A machine-learned model estimated all of the following values to approximate the stated functional; they are not calculations or measurements. Some random noise has been added.

Based on ML-predicted DFT-HSE06, the complex binding energy (sum of the two neutral formation energies minus that of the neutral pair) for an adsorbed zinc atom in the first coordination shell of the Li_W substitutional defect in single-layer WSe2 is estimated at 2.13 eV.
At the ML-predicted DFT-HSE06 level, the binding energy (positive if they attract) (between neutral defects) for interstitial Ag next to interstitial Pt in BN (F-43m) is 3.3 eV.
With the ML-predicted DFT-HSE06 functional, the binding energy for neutral defects (positive means attraction) for Be on La's site next to interstitial Ag in hexagonal La2O3 (P-3m1) works out to about 4.99 eV.
For a system consisting of the complex formed by hafnium-site indium and an interstitial nickel atom in m-HfO2, the ML-predicted DFT-HSE06 binding energy (positive if they attract) (between neutral defects) is 5.2 eV.
If you need the binding energy (positive if they attract) (between neutral defects) for the Nb–Ta complex (Nb_i–Ta_i) in GaInO4Zn (P2/m, #10, an ordered alloy), ML-predicted DFT-HSE06 gives 0.25 eV.
Using ML-predicted DFT-HSE06, we find that the binding energy of the complex for neutral pair from neutral constituents (> 0 is attractive) for the Br–Mo complex (Br_{N}–Mo_{B}) in c-boron nitride is about -0.31 eV.
The ML-predicted DFT-HSE06 functional places the E_bind for neutral defects (positive if bound) for a substitutional Ge impurity at the Mg site adjacent to an interstitial Hf atom (Ge(Mg)–Hf(i)) in magnesia (Fm-3m) at 5.3 eV.
With exchange and correlation described by ML-predicted DFT-HSE06, the binding energy (positive if they attract) (between neutral defects) for the F-F pair (FS–FS) in zinc-blende ZnS (F$\bar{4}$3m) is about 0.30 eV.
The binding energy (positive if they attract) (between neutral defects) that ML-predicted DFT-HSE06 assigns to a pair made of a Zn dopant on a Sn site and the vanadium interstitial in α-SnO (P4/nmm, tetragonal) is 1.0 eV.
Estimated E$_{b}$ for neutral defects (energy released on pairing) for an interstitial ruthenium atom complexed with titanium replacing yttrium in C-type Y$_{2}$O$_{3}$ (ML-predicted DFT-HSE06): 1.4 eV.
Next is Cl on O's site next to interstitial Fe in α-Al2O3 (R-3c), where ML-predicted DFT-HSE06 puts the E$_{bind}$ for neutral defects (positive = bound) at -1.07 eV.
For Cl on C's site next to Se on C's site in C (Fd-3m), we find the ML-predicted DFT-HSE06 binding energy (neutral pair from neutral constituents, > 0 is attractive) to be 0.41 eV.
Note on C on Se's site next to Ge on Zn's site in zinc-blende ZnSe (F-43m): E_bind (neutral pair from neutral constituents, energy cost of separating the pair) with ML-predicted DFT-HSE06 is about 4.4 eV.
Here the binding energy (positive if they attract) (between neutral defects) for Cr on W's site next to F on S's site in 2H-WS2 (P63/mmc) is given by ML-predicted DFT-HSE06 as about 1.2 eV.
The ML-predicted DFT-HSE06 E_bind (neutral pair from neutral constituents, energy cost of separating the pair) for the sodium-cobalt pair (Na_Hf–Co_i) in ferroelectric orthorhombic HfO2 is about 6.4 eV.
Estimated binding energy (positive if they attract) (between neutral defects) for the As_N–Cl_N center in gallium(III) nitride (ML-predicted DFT-HSE06): 0.7 eV.
